Q: What does ML-r²SCAN give for a-SiO2/a-HfO2 (oxide layer: 50% Ac + 50% Sr) (remark: a learned potential made the glass; this method failed a lab check; the HfO2 is largely crystalline)?
A: The Vth change is -0.92 V.

Task: estimate the ML-r2SCAN+rVV10 with HSE06 band edges result for substitutional N on the Te site (N_Te) in Ca3Zn4Cd2Te9 (space group R3m) (remark: further charges may be stable).
Answer: ε(0/-) − Ev 0.1 eV

Task: estimate the ML-r²SCAN result for the (001) surface of MnCu5Ge2 (space group P4/mmm).
Answer: work function 4.6 eV

Task: estimate the ML-r²SCAN result for Cr2MgC (space group P63/mmc).
Answer: average linear thermal expansivity at room temperature 11 ppm/K

Task: estimate the ML-r2SCAN+rVV10 result for single-layer PtS2 supported on Cr(100).
Answer: rigid work of separation 5.2 J/m2

Q: What does ML-HSE06 give for substitutional Y on the Ca site (Y_Ca) in Ca2InNbO6 (space group P-1) (remark: further charges may be stable)?
A: The ε(+/0) − Ev is 4.5 eV.

Q: What does an ML model of a dielectric-dependent hybrid+SOC give for the SrSnO3/KTaO3 heterojunction, pseudomorphic on CaHfO3(001) (remark: this method failed a lab check)?
A: The VBO (SrSnO3 − KTaO3) is -0.5 eV.

Task: estimate the ML-r2SCAN+rVV10 result for single-layer Bi2Se3 supported on ZrSiS.
Answer: rigid work of separation 0.3 J/m2

Q: What does ML-r²SCAN give for Y4S5 (space group I4/m)?
A: The estimated band gap is 0.0 eV.

Q: What does ML-r²SCAN give for Mg4Co3Sn4Ru2 (space group C2)?
A: The modulus of elasticity in shear is 49 GPa.

Q: What does ML-r²SCAN give for Tm2Ti3CdGe3 (space group P6mm)?
A: The ħω_p is 1.7 eV.

Task: estimate the ML-HSE06 on a learned potential's paths result for Ca_i migration in CaNb2O6 (space group Pbam) (ion charge: 2, path: the easiest).
Answer: migration barrier Em 2.2 eV